Surrogate-model predictions

surrogate r²SCAN+rVV10 gives Fm-3m KI(100) on Pnma Sb2S3(100) an interface separation energy of 0.2 J m-2.
surrogate r²SCAN+rVV10 predicts that a Ta$_3$N$_5$(110)/Bi$_2$SiO$_5$(100) stack has an interface separation energy of 1.7 J m-2.
surrogate r²SCAN+rVV10 gives a Nb$_3$B$_4$(001)/Ru(0001) stack an interface separation energy of 4.9 J m-2.
surrogate r²SCAN+rVV10 predicts that a TeO$_2$(100)/CuBSe$_2$(110) stack has an interface separation energy of 0.4 J m-2.
surrogate r²SCAN+rVV10 gives a BaAg$_2$(011)/KBiS$_2$(10$\bar{1}$4) stack (remark: this method failed a lab check: work of separation) an interface separation energy of 0.8 J m-2.
surrogate r²SCAN+rVV10 gives a TaNi$_2$(110)/NbP(101) stack an interface separation energy of 3.9 J m-2.
surrogate r²SCAN+rVV10 gives P-3m1 Ag2F(01-11) on Pnnm OsSb2(010) (remark: this method failed a lab check: work of separation) an interface separation energy of 1.1 J m-2.
surrogate r²SCAN+rVV10 predicts that Au(001) deposited on NbO(110) (remark: this method has passed no lab check, and failed one on pairs that react) has a work of interfacial separation per unit area of 2.6 J m-2.